Cr2Rh9Pd(102) slab [P4/mmm] by ML-r²SCAN => surface energy γ 2.37 J/m²
LaNi2GaSb [P4/nmm] by ML-r²SCAN => bulk modulus K 108 GPa
amorphous Hf–Sc–Al–O (19.2 at.% Hf, 9.4 at.% Sc, 7.6 at.% Al and 63.8 at.% O) by ML-r2SCAN+rVV10 (remark: a learned potential made the glass) => Young's modulus E 148 GPa
La3AlN(111) slab [Pm-3m] by ML-BEEF-vdW, on RPBE's structures => O adsorption energy (BEEF-vdW) -3.14 eV